{"compound": "a-Sb–Te (9 at.% Sb and 91 at.% Te)", "method": "ML-HSE06", "remark": "a learned potential made the glass", "estimated band gap Eg excluding band-tail states [eV]": 1.1}
{"compound": "a-TaSiAlSrOx (Ta:Si:Al:Sr = 43:35:19:3)", "method": "ML-r2SCAN", "remark": "a learned potential made the glass", "estimated band gap including tail states [eV]": 3.8}
{"compound": "a-AlMgLaOx (Al:Mg:La = 49:42:9)", "method": "ML-r2SCAN", "remark": "a learned potential made the glass", "estimated band gap including tail states [eV]": 3.8}
{"compound": "a-Si-Al-La-O-N (cation ratio Si:Al:La = 48:29:23, N/(N+O) = 0.2)", "method": "ML-HSE06", "remark": "a learned potential made the glass", "estimated band gap including tail states [eV]": 4.5}
{"compound": "a-TaSiOx (Ta:Si = 64:36)", "method": "ML-HSE06", "remark": "a learned potential made the glass", "estimated band gap including tail states [eV]": 4.9}
{"compound": "a-Te-La-Ta-O-N (cation ratio Te:La:Ta = 38:35:27, N/(N+O) = 0.23)", "method": "ML-HSE06", "remark": "a learned potential made the glass", "estimated band gap including tail states [eV]": 3.4}
{"compound": "a-TaAlSiOx (Ta:Al:Si = 51:35:14)", "method": "ML-HSE06", "remark": "a learned potential made the glass", "estimated band gap including tail states [eV]": 4.8}
{"compound": "amorphous Ge13Ga7Te59Se21", "method": "ML-HSE06", "remark": "a learned potential made the glass", "estimated band gap Eg excluding band-tail states [eV]": 1.4}
{"compound": "a-SiTaLaOx (Si:Ta:La = 39:33:28)", "method": "ML-r2SCAN", "remark": "a learned potential made the glass", "estimated band gap including tail states [eV]": 4.1}
{"compound": "a-Al-Si-O-N (cation ratio Al:Si = 54:46, N/(N+O) = 0.2)", "method": "ML-r2SCAN", "remark": "a learned potential made the glass", "estimated band gap including tail states [eV]": 3.6}
{"compound": "a-SiLaYOx (Si:La:Y = 53:45:2)", "method": "ML-HSE06", "remark": "a learned potential made the glass", "estimated band gap including tail states [eV]": 5.7}
{"compound": "a-SiSe (atomic ratio Si:Se = 10:90)", "method": "ML-HSE06", "remark": "a learned potential made the glass", "estimated band gap Eg excluding band-tail states [eV]": 2.4}
{"compound": "a-Si-Y-O-N (cation ratio Si:Y = 84:16, N/(N+O) = 0.34)", "method": "ML-r2SCAN", "remark": "a learned potential made the glass", "estimated band gap including tail states [eV]": 3.6}
{"compound": "a-Si-Al-Ta-O-N (cation ratio Si:Al:Ta = 76:12:12, N/(N+O) = 0.27)", "method": "ML-HSE06", "remark": "a learned potential made the glass", "estimated band gap including tail states [eV]": 3.7}
{"compound": "a-Ga–As–Sb–Se–S (9 at.% Ga, 16 at.% As, 21 at.% Sb, 17 at.% Se and 37 at.% S)", "method": "ML-r²SCAN+D3", "remark": "a learned potential made the glass", "estimated band gap Eg excluding band-tail states [eV]": 1.7}
{"compound": "a-SiSrScOx (Si:Sr:Sc = 36:34:30)", "method": "ML-HSE06", "remark": "a learned potential made the glass", "estimated band gap including tail states [eV]": 5.4}